Machine-learning estimates, not calculations

Ba at a site normally held by Hf and the O_i defect side by side in ferroelectric orthorhombic HfO2 was studied in surrogate HSE06 (remark: shallow levels aren't counted), where its transition level above valence band (-2/-4) equals 2.62 eV.

A nearest-neighbor pair of an iron interstitial and lithium substituting for aluminum in α-Al2O3 (R-3c) was studied in estimated HSE06 (remark: shallow levels aren't counted), where its transition level above valence band (+2/+1) equals 0.68 eV.

Within estimated HSE06, a Ge dopant on a Si site neighboring a vanadium dopant on a C site in 4H-carborundum (remark: shallow levels aren't counted) is found to have an E(+/2+) - E_VBM of 0.3 eV.

Within ML-estimated HSE06, the 1NN complex of the Be_i defect with the Si-on-Zr substitution in monoclinic ZrO2 (remark: shallow levels aren't counted) is found to have a thermodynamic charge transition level (+2/0) from the valence band of 3.95 eV.

Within ML-predicted HSE06, the Mo_Ga-Cr_i complex in beta-Ga2O3 (C2/m) (remark: shallow levels aren't counted) is found to have a +2/+1 level, VBM-referenced of 2.63 eV.